## Mn(OH)F [P-3m1, No. 164]
ML-r²SCAN+U+rVV10 results
estimated band-gap energy: 2.74 eV

## Ni3NbO6 [R3, No. 146]
ML-r²SCAN+U results
estimated band-gap energy: 0.20 eV

## Ca4Pd2Ga3 [C2/m]
ML-r²SCAN results
estimated band-gap energy: 0.00 eV

## Y3Zr2O3 [P6_3/mcm, No. 193]
ML-PBEsol results
estimated band-gap energy: 0.00 eV

## Mn2TiO6 [P-31m, No. 162]
ML-r²SCAN results
estimated band-gap energy: 1.76 eV

## Zr3Al2SiC5 [P6_3mc, No. 186]
ML-r²SCAN+rVV10 results
estimated band-gap energy: 0.00 eV

## KSrH3 [Pm-3m, No. 221]
ML-r²SCAN+rVV10 results
estimated band-gap energy: 3.24 eV

## Bi2Au2I3Cl9 [P4_2nm, No. 102]
ML-r²SCAN+rVV10 results
estimated band-gap energy: 1.00 eV

## LiY2CuSe2O2 [C2/m]
ML-r²SCAN results
estimated band-gap energy: 2.16 eV

## Gd2TeS [R3m]
ML-r²SCAN results
estimated band-gap energy: 0.00 eV

## Ca3Zn2O5 [Pbam]
ML-r²SCAN+D4 results
estimated band-gap energy: 2.46 eV

## Sc3Mg2Al [P4/mmm, No. 123]
ML-r²SCAN results
estimated band-gap energy: 0.00 eV

## Nb4Ag4Se3SO24 [Cm, No. 8]
ML-r²SCAN results
estimated band-gap energy: 2.04 eV

## OsZr3 [P-6m2, No. 187]
ML-r²SCAN results
estimated band-gap energy: 0.00 eV

## Mg2Fe2O5 [Imma, No. 74]
ML-r²SCAN+U results
estimated band-gap energy: 2.12 eV

## MgScTi2Pd [R-3, No. 148]
ML-r²SCAN results
estimated band-gap energy: 0.00 eV